About these data: all values are estimated by a machine-learned model of the named method and are neither calculated nor measured. Some random noise has been added.

For a system consisting of the vacancy-dopant cluster P3GaV in germanium (remark: all defects neutral), the ML-estimated HSE06 total cluster binding energy is 4.6 eV.
For the interface between Ru(0001) and fluorite-type SrF2(110) containing a sheet density of 7.5e14 Si atoms per cm² (remark: not checked against measurements), the impurity-modified work of separation expected from ML-estimated r2SCAN is 0.40 J/m2.
The short answer is that the ML-estimated HSE06 neutral-pair binding energy for a defect pair in germanium with the Li-on-Ge substitution next to substitutional Y on the Ge site is 2.79 eV.
The short answer is that the ML-estimated r2SCAN interfacial dopant segregation energy for the Fe_i defect in the interfacial region of Rh2Ge/Ge(111) (remark: an idealized interface) is -1.74 eV.
Method: ML-estimated r2SCAN; property: dopant segregation energy (best interface site relative to the semiconductor interior, negative if the interface is preferred); structure: an interstitial B atom at the interface that Si(001) forms with Hf (remark: an idealized interface); value: -4.4 eV.
According to ML-estimated HSE06, the binding energy (separated minus paired, all defects neutral) for interstitial Hf adjacent to Ag at a site normally held by C in diamond equals 4.7 eV.
For a system consisting of the Pt3Sn(111)/V-ended VB2(0001) (aluminium diboride structure) interface after the addition of 9.0e14 atoms/cm² of N (remark: not checked against measurements), the ML-estimated r2SCAN work of separation (relaxed, with the impurity staying on whichever surface gives the lower energy) is 1.6 J/m2.
The value we adopt for the ML-estimated r2SCAN segregation energy per atom (most stable interface position minus a position inside the semiconductor) of As substituting for Ge at the Ge(110) face beneath a layer of Pt (remark: an idealized interface) is about -1.0 eV.
ML-estimated r2SCAN | Mg on the Si sublattice at the interface of Si(110) with an overlayer of VN (remark: an idealized interface) | segregation energy (energy change on moving the dopant from inside the semiconductor to its most stable interface site) | about -3.5 eV
Next is a complex of Hf at an interstitial site and Zn at an interstitial site at nearest-neighbour separation in TiO2 (P42/mnm), where ML-estimated HSE06 puts the neutral-state binding energy at -1.1 eV.
We consider Ca on the W sublattice directly beside the Si_S substitutional defect in monolayer WS2, for which the ML-estimated HSE06 binding energy (neutral pair relative to its separate neutral parts, positive if bound) is 1.05 eV.
